In place of calculations or measurements, all entries below give a machine-learned model's estimate of what the named method would yield. Some random noise has been added.

The binding energy (positive means attraction) for neutral pair from neutral constituents for a substitutional strontium dopant paired with the chromium interstitial in Si-I, according to ML-estimated HSE, is about 2.6 eV.
For a vacancy with three Bi and one N on neighbouring lattice sites in elemental silicon, the total binding energy (fully separated minus clustered, neutral charge states throughout) expected from ML-estimated HSE is 7.9 eV.
In this work, the association energy for neutral defects (positive = bound) for the rhenium–oxygen complex (Re_Ge–O_i) in diamond-cubic Ge (Fd-3m) at the ML-estimated HSE level is 0.8 eV.
Modelling the vacancy-centred AlCV cluster in diamond cubic Si (Fd-3m) with ML-estimated HSE, one finds that the total complex binding energy (summed formation energies of the neutral constituents minus that of the neutral cluster) is 2.2 eV.
For the Cu_Si-W_i associate in diamond cubic Si (Fd-3m), we find the ML-estimated HSE binding energy (neutral defects, energy released on pairing) to be 2.2 eV.
Our ML-estimated HSE estimate of the interstitial detachment energy (cost of moving the added interstitial far from the cluster, all species neutral) for the defect in diamond-cubic Ge (Fd-3m) made by adding nickel at an interstitial site to a complex of one vacancy and three P on adjoining lattice sites is about 3.53 eV.
The value we adopt for the ML-estimated HSE interstitial detachment energy (cost of moving the added interstitial far from the cluster, all species neutral) of a complex of one vacancy and four Ga on adjoining lattice sites in diamond cubic Si (Fd-3m) after capturing one silver atom in an interstitial position is about 3.0 eV.
Going by ML-estimated HSE, the complex binding energy (neutral defects, energy released on pairing) for a complex of a beryllium atom occupying a germanium lattice site and a strontium atom occupying a germanium lattice site in zinc-blende SiGe (ordered mixed crystal) should be 1.1 eV.
The ML-estimated HSE value of the stepwise interstitial binding energy for the NV cluster in diamond-cubic Ge (Fd-3m) after capturing lithium at an interstitial site (remark: all defects neutral) is about 2.6 eV.
